{"compound": "HoSc2Ag3Te2Se2", "space_group": "R3", "method": "ML-r²SCAN shifted to the HSE06 gap", "maximum theoretical PV efficiency for a 0.5-micrometer-thick absorber (direct absorption only) [%]": 21.8}